Output of a DFT surrogate for possibly hypothetical materials:

Crystal & Symmetry & Functional & Remark & Result \\
\hline
amorphous Sb29Ga29Te35Se7 & - & ML-HSE06 & a learned potential made the glass & predicted band gap (tail states excluded) 1.52 eV \\
rock-salt ThP(100)/hexagonal GaS(0001) interface & - & ML-r2SCAN+rVV10 with HSE06 band edges & this method failed a lab check & Schottky barrier height for electrons 0.25 eV \\
NiNb2O6 & P-1 & ML-r2SCAN+U & - & predicted E$_g$ 3.10 eV \\
NiReN2 & P-6m2 & ML-r2SCAN & - & shear modulus of elasticity 139 GPa \\
Sr$_3$AsN(100) surface & Pmn2$_1$, #31 & ML-r2SCAN & - & VBM depth below vacuum 1.96 eV \\
Ta3Co20Ge6 & Fm-3m & ML-r2SCAN & - & shear modulus of elasticity 93 GPa \\
Hf$_3$Mg$_2$Ge$_2$O$_{12}$ & P$\bar{1}$, #2 & ML-r2SCAN & - & static relative permittivity 17.2 \\
NaRbS$_2$O$_7$ & P$\bar{1}$, #2 & ML-HSE06 & - & electronic part of the relative permittivity (ε$_{el}$) 2.17 \\